Machine-learning estimates, not calculations

Crystal; Symmetry; System; Method; Result
wurtzite GaN; P63mc; Zn_Ga substitutional defect immediately neighbouring one Ba atom in place of a host Ga atom; ML-predicted HSE06; reaction energy gain for Ba_Ga(+1) + Zn_Ga(0) → Ba_Ga–Zn_Ga(+1) 0.78 eV
4H-SiC; -; indium substituting for silicon next to a carbon interstitial; ML-predicted HSE06; binding energy (positive if they attract) (In_Si(-1) + C_i(+2) → In_Si–C_i(+1)) 1.36 eV
ferroelectric orthorhombic HfO2; -; S_O-Sc_Hf complex; surrogate HSE06; binding energy, neutral complex from neutral partners 1.34 eV
diamond cubic Si; Fd-3m; S_Si-Fe_i pair; ML-estimated HSE06; binding energy (positive if they attract) (S_Si(+1) + Fe_i(0) → S_Si–Fe_i(+1)) 0.73 eV
β-Si3N4; -; interstitial Fe beside N on the Si site; ML-predicted HSE06; complex binding energy, N_Si(-4) + Fe_i(0) → N_Si–Fe_i(-4) 3.57 eV
rutile TiO2; -; Zn on Ti's site next to interstitial F; surrogate HSE06; energy gain upon Zn_Ti(0) + F_i(0) → Zn_Ti–F_i(0) 0.68 eV
zinc-blende AlAs; -; Zr_Al-K_i complex; surrogate HSE06; defect-pair binding energy for Zr_Al(-1) + K_i(+1) → Zr_Al–K_i(0) 0.67 eV
zincite (ZnO); -; Li at a Zn site next to a Nb atom occupying a Zn site; ML-HSE06; fixed-charge binding energy for Li_Zn(-1) + Nb_Zn(+1) → Li_Zn–Nb_Zn(0) 0.6 eV
zinc-blende GaAs; -; Ta on Ga's site next to a vacancy of As; ML-HSE06; binding energy for Ta_Ga(+2) + v_As(+1) → Ta_Ga–v_As(+3) -0.07 eV
InGaZnO4; P2/m; first-neighbour pair formed by an extra Be atom between lattice sites and one Si atom in place of a host Zn atom, an ordered alloy; ML-predicted HSE06; binding energy with the Fermi level at mid-gap -1.22 eV
HfZrO4; Pc; complex of a B atom occupying a Hf site and Zn at a Zr site, an ordered alloy; estimated HSE06; equilibrium binding energy at mid-gap 0.2 eV
2H-WSe2; P63/mmc; first-neighbour pair formed by P at a site normally held by Se and the F_i defect; ML-predicted HSE06; complex binding energy for total charge 0 0.36 eV